Estimated by a model fitted to DFT

| crystal | method | remark | work of separation [J/m²] |
|---|---|---|---|
| LiZn(100)/AgYTe$_{2}$(001) | estimated r2SCAN+rVV10 | this method failed a lab check: work of separation | 0.74 |
| I41/amd YVO4(110) on P63mc ZnO(10-10) | estimated r2SCAN+rVV10 | - | 0.93 |
| Pnma Pd3B(010) on P-62m CaP(10-10) | estimated r2SCAN+rVV10 | this method failed a lab check: work of separation | 2.16 |
| I4/mmm Pa(110) on R-3m PdCoO2(0001) | estimated r2SCAN+rVV10 | - | 6.1 |
| YPt$_{3}$(100)/cubic CdS(110) | estimated r2SCAN+rVV10 | this method failed a lab check: work of separation | 1.67 |
| ZrSi(001)/Nb$_{2}$O$_{5}$(100) | estimated r2SCAN+rVV10 | this method failed a lab check: work of separation | 2.12 |
| Hf$_{2}$Ge(101)/Ru$_{2}$B$_{3}$(10$\bar{1}$2) | estimated r2SCAN+rVV10 | - | 4.45 |
| MgB$_{4}$(101)/ZnSe(110) | estimated r2SCAN+rVV10 | - | 1.18 |
| Cr(110)/Pb$_{2}$OClF(001) | estimated r2SCAN+rVV10 | this method failed a lab check: work of separation | 1.3 |
| Nb(110)/Ni$_{3}$B(001) | estimated r2SCAN+rVV10 | - | 4.67 |
| SiTe$_{2}$(0001)/Pt$_{2}$Si(100) | estimated r2SCAN+rVV10 | - | 1.01 |
| Nb$_{4}$AlC$_{3}$(0001)/LaZn(110) | estimated r2SCAN+rVV10 | - | 2.87 |
| GaGeTe(0001)/TiO$_{2}$(110) [P4$_{2}$/mnm] | estimated r2SCAN+rVV10 | - | 0.18 |
| P63/mmc Zr2InN(0001) on P-62m Pd2Si(10-10) | estimated r2SCAN+rVV10 | - | 4.26 |
| CsF(110)/CuGaTe$_{2}$(110) | estimated r2SCAN+rVV10 | - | 0.63 |
| interface between Zr(0001) and RuB$_{2}$(210) (ruthenium diboride structure) | estimated r2SCAN+rVV10 | this method has passed no lab check, and failed one on pairs that react | 4.66 |
| Fd-3m LaRh2(111) on Fm-3m ScSe(100) | estimated r2SCAN+rVV10 | - | 1.54 |
| P-6m2 MoP(0001) on P63/mmc BaNiO3(10-10) | estimated r2SCAN+rVV10 | this method failed a lab check: work of separation | 2.67 |
| Ti$_{3}$Ge(110)/ScGe$_{2}$(010) | estimated r2SCAN+rVV10 | - | 2.97 |
| tetragonal PbTiO$_{3}$(100)/OsSb$_{2}$(010) | estimated r2SCAN+rVV10 | - | 0.57 |
| I-42d CaGeN2(100) on Fd-3m C(111) | estimated r2SCAN+rVV10 | - | 4.14 |
| NbGa$_{3}$(112)/Ta$_{2}$C(0001) | estimated r2SCAN+rVV10 | - | 4.28 |
| Hf$_{5}$Ge$_{3}$(0001)/Ta$_{2}$C(10$\bar{1}$0) | estimated r2SCAN+rVV10 | - | 4.8 |
| TaN(10$\bar{1}$0) [P$\bar{6}$m2]/tetragonal BaTiO$_{3}$(100) | estimated r2SCAN+rVV10 | this method failed a lab check: work of separation | 1.98 |
| HfTe$_{5}$(010)/V$_{2}$GaC(0001) | estimated r2SCAN+rVV10 | - | 2.23 |
| Ti$_{3}$AlC$_{2}$(0001)/LaH$_{2}$(111) | estimated r2SCAN+rVV10 | - | 2.1 |
| F-43m ScNiBi(110) on P63/mmc K3Sb(10-10) | estimated r2SCAN+rVV10 | - | 0.63 |
| W$_{2}$B(211)/Ag(100) | estimated r2SCAN+rVV10 | - | 2.69 |
| LaGa$_{2}$(0001)/LaZn$_{5}$(0001) | estimated r2SCAN+rVV10 | - | 2.4 |
| Mo$_{2}$C(101)/Ag(110) | estimated r2SCAN+rVV10 | - | 2.57 |
| PtSb(10$\bar{1}$0)/BaO(100) | estimated r2SCAN+rVV10 | this method failed a lab check: work of separation | 0.47 |
| interface between Ce(111) and PdCoO$_{2}$(01$\bar{1}$2) (delafossite structure) | estimated r2SCAN+rVV10 | this method has passed no lab check, and failed one on pairs that react | 3.45 |